Approximate values: calculated results with some random noise added.

With approximate HSE06 (VASP, on a learned potential's structure, coarse mesh), the segregation energy per defect for a (11-21) grain boundary in Ru with interstitial C at site 1 is -0.23 eV.
We report the approximate HSE06 solute energy within In0.25Ga0.75As referenced to that within GaAs for a substitutional Ge impurity (Ga or In site) at the In0.25Ga0.75As/GaAs(001) interface (1.56×10¹⁴ cm⁻²) as about -0.1 eV.
For the (1-/2-) thermodynamic transition level below the conduction band edge of the Be–vacancy pair in C (Fd-3m, cubic), approximate HSE06 yields 2.45 eV.
In approximate HSE06, the metastable (2-/3-) thermodynamic transition level below the conduction band edge associated with Ti on Hf's site next to interstitial N in monoclinic HfO2 (P21/c) (remark: Ti_Hf–N_i(-3) can rearrange into a lower defect; Ti_Hf–N_i can rearrange into a lower defect) is 2.15 eV.
System: v_O-mediated Cl_O diffusion in hexagonal La2O3 (+3 charge state) (remark: The guest and the vacancy have formal charges of one sign, so they may repel, and be kept together only by the definition; In r2SCAN a form with the empty site further from the guest, or the host further rearranged, lies up to 0.2 eV below the lowest compact form); functional: approximate HSE06; migration energy barrier Em parallel to the (0 0 1) plane: about 0.87 eV.
Result for a PbTi3O7 (100) (P21/m)/SnTe (110) (Fm-3m) junction, approximate r²SCAN+rVV10 level, interfacial work of separation: about 0.5 J m-2.
Approximate HSE06 puts the energy of segregation to the interface from within AlAs for Sn in place of Al or Ga at the interface of AlAs on GaAs(001) (1.56×10¹⁴ per cm²) at 0.00 eV.
Entry for Bi_Ge or Bi_Si at the Si0.5Ge0.5/Si(001) interface (1.69×10¹⁴ cm⁻²) (remark: the alloy is an ordered stand-in): approximate HSE06 energy of segregation to the interface from within Si0.5Ge0.5 = about -0.02 eV.
The approximate r²SCAN data give the Em (3D, upper bound) for Ru interstitial migration in rutile TiO2 (+2 charge state) (remark: The test that the top is a first-order saddle didn't settle) as 3.5 eV.
At the approximate r²SCAN level, the relative energy of the most stable configuration found at 4.5 Å separation (q = 0, closest pair set to zero) for Ca on Ga's site next to Ge on Ga's site in wurtzite GaN (P63mc) is 0.1 eV.
As for the complex formed by a substitutional S impurity at the O site and a missing Ga atom in β-Ga2O3 (remark: S_O–v_Ga can rearrange into a lower defect; v_Ga can rearrange into a lower defect), the binding energy of the complex ((S_O-v_Ga)^0 formed from S_O^0 + v_Ga^0, positive = bound) with approximate HSE06 comes out at about 4.2 eV.
Using approximate r²SCAN+rVV10 with HSE06 band edges, we find that the valence band lineup (WSe2 measured from MgBr2) for a vertical MgBr2/WSe2 heterostructure of monolayers (remark: this method failed a lab check: barrier for holes) is about 2.95 eV.
At the approximate HSE06 with spin–orbit coupling level, the conduction band lineup (ZnTe measured from Hg0.5625Cd0.4375Se) for the Hg0.5625Cd0.4375Se/ZnTe heterojunction on ZnTe(001) is 2.10 eV.
For a system consisting of the complex formed by a substitutional Ga impurity at the Hf site and a substitutional Sc impurity at the Hf site in ordered Hf0.5Zr0.5O2 (Pc, monoclinic, chemically ordered alloy) (remark: the host may rearrange around Ga_Hf–Sc_Hf(0)), the approximate HSE06 binding energy of the complex (neutral defects, positive = bound) is about 0.8 eV.
Approximate HSE06 with spin–orbit coupling change in electron Schottky barrier height for P for Si in the film (site 3, with 7 Ti and 2 Si as neighbours) at a contact of amorphous Ti0.50(Si,Ge)0.50 on Si0.5Ge0.5, sample 2: about 0.1 eV.
[approximate HSE06] The (1-/2-) thermodynamic transition level below the conduction band edge for the complex formed by a substitutional Cu impurity at the Ga site and a substitutional N impurity at the As site in GaAs is 1.1 eV.
Approximate r²SCAN | the complex formed by substitutional Bi and the F interstitial in Si | binding energy of the complex ((Bi_Si-F_i)^2+ formed from Bi_Si^1+ + F_i^1+, positive = bound) | about -0.3 eV
